Estimates, from a fitted model

# ML-estimated fundamental gap [eV]; ML-estimated thermal conductivity [W m⁻¹ K⁻¹]; ML-estimated enthalpy of formation [eV atom⁻¹]
Si0.04Zr0.96F4 = 8.36 3.46 -3.98
F3GeH3Te = 4.01 1.28 -1.22
Ag3S4Ta = 2.61 0.99 -0.54
Ca8O24Re2S3 = 3.14 1.90 -2.55
SrHfSc1.97Cr0.03O6 = 4.86 3.00 -3.78
Zr0.98Mo0.02S0.97Se1.03 = 1.28 6.3 -1.62
ordered Hf0.75Ti0.25O2 = 3.71 3.18 -3.65
BiFeO9S3 = 2.61 1.72 -1.41